ML estimates for real and hypothetical materials:

[ML-r2SCAN with HSE06's shift] amorphous Hf73Ti27 oxynitride with 5% N (remark: a learned potential made the glass; this method failed a lab check): estimated optical gap E_opt from Tauc extrapolation = 3.93 eV
[ML-r2SCANh] Sr3FeAu3O10 (R3): electronic contribution to the dielectric constant = 6.05
[ML-r2SCAN+rVV10] RbTbZnSe3 (R3m), at 300 kelvin: lattice thermal conductivity κ_l in the absence of isotopic disorder = 1.88 W/(m K)
[ML-r2SCAN] Sn2GeRuS4 (Cmc2_1): r2SCAN-calculated ε_inf = 12.3
[an ML model of the study of a defect (r2SCAN, against HSE06's band edges)] DyTaO4 (I4_1/a), H in an interstitial position (remark: further charges may be stable): mid-gap defect formation energy in the most favourable chemical-potential limit = 1.29 eV
[ML-r2SCAN+U] CsNa2Pa6O18 (C2/m): ω_p = 0.73 eV
[ML-r2SCAN with HSE06 band edges] Ta2Ni on Si(110) (remark: this method failed a lab check): n-type Schottky barrier height = 0.49 eV
[ML-PBEsol + spin-orbit coupling] YIr3B2 (P6/mmm): resistivity ρ at 300 K = 51 uOhm cm